Surrogate-model predictions

monoclinic HfO2 [P21/c], Li on Hf's site next to Sn on Hf's site / ML-HSE06 (remark: shallow levels aren't counted) / energy of the -3/-5 transition above the valence band top: 5.04 eV
alpha-quartz SiO2 [P3221], Zn on the Si site beside Hf at a Si site / surrogate HSE06 (remark: shallow levels aren't counted) / energy of the +1/0 transition above the valence band top: 0.12 eV